However they are worded, all statements below give machine-learned estimates of the named method's results, not calculations or measurements. Some random noise has been added.

[ML-estimated r2SCAN] The segregation energy (negative when the best interface site is more stable than a site inside the semiconductor) for P on the Ge sublattice placed at the Ag-on-Ge(111) interface (remark: an idealized interface) is about -1.2 eV.
Property: pair binding strength (energy by which the neutral pair lies below its separate neutral constituents); system: Co on the Ge sublattice and the N_Si substitutional defect on neighbouring sites in SiGe; ML-estimated HSE06 value: 1.7 eV.
If ML-estimated r2SCAN+rVV10 is used for Pd(001) deposited over 8.5 atoms of C per square nanometre on tugarinovite-type MoO2(100) (remark: this method has passed no lab check, and failed one on pairs that react), the resulting relaxed interfacial work of separation is 0.7 J/m2.
The entry for substitutional Sn directly beside one S atom in place of a host C atom in diamond records the ML-estimated HSE06 binding energy (cost of moving the two defects far apart, all species neutral) as -0.39 eV.
In the ML-estimated r2SCAN description of substitutional Te at the interface of Tl on SiGe(110) (remark: an idealized interface), the minimum segregation energy (interface minus semiconductor interior, at the most favourable site) is -2.8 eV.
Note on Cu2O(111) (cuprite structure) coated with Cu(111), with 11.8 atoms/nm² of S at the boundary (remark: this method failed a lab check: a work of adhesion's change between two substrates): relaxed film-substrate work of separation with ML-estimated r2SCAN+rVV10 is 0.9 J/m2.
